Predictions of a model fitted to DFT for materials that may not exist (not first-principles results)

ML-r²SCAN shifted to the HSE06 gap run on MgTeO4 (I41/amd) finished: RI at 589 nm = 1.88